# Surrogate-model predictions for materials that may not exist (not calculations)

compound	space group	system	method	remark	result
Be(10-11)/BAs(110)	-	-	ML-r²SCAN+rVV10	this method failed a lab check	work of separation 1.78 J m⁻²
F impurity in Mo at T = 800 K	-	-	ML-r2SCAN	-	segregation free energy at grain boundaries (ΔF_seg) -2.64 eV
N-terminated diamond(110)/LuSi interface	-	-	ML-r2SCAN	-	areal energy density of the interface 4.62 J m⁻²
Ni2Si on InAlAs2(001)	-	-	ML-r2SCAN	-	areal energy density of the interface 1.47 J m⁻²
amorphous (HfO2)0.843(ZrO2)0.091(SiO2)0.051(Ta2O5)0.015	-	-	ML-r²SCAN+rVV10	a learned potential made the glass	gravimetric density 8.78 g/cm3
Ca4CrRhTa2O12	P-1	-	ML-r²SCAN+U, with HSE06's ε∞	-	static dielectric constant 21.3
CsPb2Cr2F11	No. 139	(001) facet, from the bulk band edges	ML-r²SCAN+U	-	ionization energy 5.65 eV
CaSnO3/LaAlxSc1−xO3 (x = 0.5) on Ba0.5Ca0.5TiO3(001)	-	-	an ML model of a dielectric-dependent hybrid + spin-orbit coupling	this method failed a lab check	CBO (LaAl0.5Sc0.5O3 relative to CaSnO3) 2.09 eV
BaAg4Ga2	I4/mmm	-	ML-r2SCAN	-	predicted energy band gap 0.00 eV
In0.4375Al0.5625As0.4375P0.5625/Al0.375Ga0.625As0.625Sb0.375 on InP(001)	-	-	ML-HSE06 + spin-orbit coupling	this method failed a lab check	CBO (Al0.375Ga0.625As0.625Sb0.375 relative to In0.4375Al0.5625As0.4375P0.5625) 0.05 eV
amorphous Ge75Te17S8	-	-	ML-r²SCAN+rVV10	a learned potential made the glass	gravimetric density 5.14 g/cm3
CuZn(110) on a MnP-structured PtSi(011) substrate	-	-	ML-r²SCAN+rVV10	this method failed a lab check	work of separation 2.43 J m⁻²